Estimates, from a fitted model

ML-estimated band gap [electron volts]:
HfSeS: 1.51
Br₄Cu₂Hg: 2.19
Cs₂SnI₅.₃₇Br₀.₆₃: 1.25
PtI₂: 1.66
Ba₂LuNb₃CoO₁₂: 2.44
WSe1.59Te0.41: 1.46
CaP₆: 1.53
Au₄Ni(SnS₃)₂: 1.20
Ga₆Ge₄S₅: 1.59
Li3CaMn0.2Ti0.8N3: 2.06
Ga₄KO₈: 4.40
AgBTe₂: 2.11
AgAsS3Zn: 2.12
CaMo0.08Pt0.92O3 (Cmcm): 1.79
CoTa1.7Nb0.3O6: 2.98
CsIn₀.₂W₁.₈O₆: 3.41
Na4Hf1.8Ti0.2Ge3O12: 4.67
Na2Cd2OsBr10: 2.29
Cs₂AgCeBr₃.₂₅As₂.₇₅: 1.38
Cd₃Te₂Cl₂: 2.57
Al₂NiSi₂O₈: 4.87
La3P0.9Dy0.1S5Cl2: 3.13
Sb₂I₄O₁₃: 3.20
NaGdSe0.12S1.88: 3.54